Within ML-DD-r2SCANH, KRb3Li4Ti4F24 (P2_1/c) is found to have a predicted bandgap energy of 10.27 eV. Ge9O3N10 (P2_1/m) was studied in ML-HSE06, where its predicted bandgap energy equals 3.59 eV. BaHgS2 (Pmc2_1) was studied in ML-HSE06, where its predicted bandgap energy equals 2.00 eV. Within ML-HSE06, Fe3Co2O5 (P31m) is found to have a predicted bandgap energy of 1.46 eV. Ag16Na16ZrO3(TeO3)15 (P3) was studied in ML-HSE06, where its predicted bandgap energy equals 2.96 eV. Within ML-HSE06, Cs6AlSb3 (P6_3/mmc) is found to have a predicted bandgap energy of 1.11 eV. Cd2TiO4 (P4_322) was studied in an ML model of an optimally tuned hybrid with spin-orbit coupling, where its predicted bandgap energy equals 3.83 eV. Within ML-HSE06, BaBiSb (P2_1/m) is found to have a predicted bandgap energy of 0.00 eV. LiSc4CrO8 (C2/c) was studied in ML-HSE06, where its predicted bandgap energy equals 4.79 eV. Dy4HfZrBe4O14 (P-1) was studied in ML-HSE06 (remark: 4f levels left out), where its predicted bandgap energy equals 6.10 eV. Ba15Ga5Se20I2Cl3 (Pnma) was studied in ML-HSE06, where its predicted bandgap energy equals 3.19 eV. Within ML-HSE06, NiMo2S4 (P-3m1) is found to have a predicted bandgap energy of 0.41 eV. Within ML-HSE06, Na8Sr3ZnCoO3F14 (P-1) is found to have a predicted bandgap energy of 2.71 eV. K3NaZr2O6 (P2_1) was studied in ML-HSE06, where its predicted bandgap energy equals 5.52 eV. Within ML-HSE06, Ag24BeSi7O32 (R3) is found to have a predicted bandgap energy of 0.34 eV. Within ML-HSE06, Cs2PuI2Cl2 (I4/mmm) is found to have a predicted bandgap energy of 0.52 eV.